# Values estimated by a neural network for possibly hypothetical materials (not first-principles results)

We ran ML-r2SCAN+rVV10 with HSE06 band edges on P-31m CaSb2O6(10-12) on I-4 Cu2ZnSnS4(100) and found that its valence offset (film less substrate) is -3.18 eV. When the cubic BaS(100)/cubic Cs2TeCl6(110) interface is calculated with ML-r2SCAN+rVV10 with HSE06 band edges, the valence offset (film less substrate) is 1.84 eV. We ran ML-r2SCAN+rVV10 with HSE06 band edges on the tetragonal CuGaSe2(101)/rhombohedral KErS2(10-14) interface (remark: 4f levels left out) and found that its valence offset (film less substrate) is 0.86 eV. When the monoclinic HfO2(10-1)/tetragonal SnO(001) interface is calculated with ML-r2SCAN+rVV10 with HSE06 band edges, the valence offset (film less substrate) is -3.02 eV. When the hexagonal InN(0001)A/spinel ZnAl2S4(100) interface is calculated with ML-r2SCAN+rVV10 with HSE06 band edges, the valence offset (film less substrate) is 0.28 eV. We ran ML-r2SCAN+rVV10 with HSE06 band edges on the tetragonal TmOI(001)/tetragonal AlInP2(100) [zincblende (110)] interface (remark: 4f levels left out) and found that its valence offset (film less substrate) is -1.06 eV. We ran ML-r2SCAN+rVV10 with HSE06 band edges on the orthorhombic BaGeO3(001)/antifluorite Mg2Si(111) interface and found that its valence offset (film less substrate) is -4.83 eV. We ran ML-r2SCAN+rVV10 with HSE06 band edges on the c-BN(110)/perovskite GdScO3(100) interface (remark: 4f levels left out) and found that its valence offset (film less substrate) is 1.47 eV. When Fm-3m CaO(100) on I-42d CuInS2(110) is calculated with ML-r2SCAN+rVV10 with HSE06 band edges, the valence offset (film less substrate) is -1.53 eV. We ran ML-r2SCAN+rVV10 with HSE06 band edges on the rhombohedral Al2O3(11-23)/tetragonal GeO2(100) interface and found that its valence offset (film less substrate) is 1.28 eV. We ran ML-r2SCAN+rVV10 with HSE06 band edges on Fm-3m Li2S(110) on F-43m VFeSb(110) and found that its valence offset (film less substrate) is -2.53 eV. When the cubic C(110)/cubic SrN2O6(110) interface is calculated with ML-r2SCAN+rVV10 with HSE06 band edges, the valence offset (film less substrate) is 2.78 eV.